Estimates for ideal, clean interfaces

| compound | theory | remark | work of separation [J/m²] |
|---|---|---|---|
| P4/mbm Hf3Si2(110) on Pm-3m Pd3Sn(111) | estimated r2SCAN+rVV10 | - | 3.89 |
| Dy2O2Te(102) deposited on CaZn2P2(10-11) | estimated r2SCAN+rVV10 | - | 0.85 |
| Pd(001) on Zr-terminated Zr2SnC(0001) | estimated r2SCAN+rVV10 | this method has passed no lab check, and failed one on pairs that react | 5.39 |
| FeF2(001) deposited on MnF2(100) | estimated r2SCAN+rVV10 | - | 0.87 |
| Ge(100) deposited on ZnSnAs2(110) | estimated r2SCAN+rVV10 | - | 1.26 |
| TaN(10-11) [P-6m2] deposited on cubic CdSe(111)A | estimated r2SCAN+rVV10 | this method failed a lab check: work of separation | 2.43 |
| Rb2SnCl6(110) deposited on Ca2GeO4(100) | estimated r2SCAN+rVV10 | - | 0.48 |
| Si(110) deposited on InGaP2(001) [zincblende (100)] | estimated r2SCAN+rVV10 | - | 1.82 |
| FeSe2(010) deposited on CaO(100) | estimated r2SCAN+rVV10 | - | 0.47 |
| CuAu(001) deposited on AlB2(10-11) | estimated r2SCAN+rVV10 | - | 3.17 |
| Ni(001) on NiSi(011) | estimated r2SCAN+rVV10 | this method has passed no lab check, and failed one on pairs that react | 4.07 |
| I41md NbAs(001) on Fmmm Cs2P3(001) | estimated r2SCAN+rVV10 | this method failed a lab check: work of separation | 0.4 |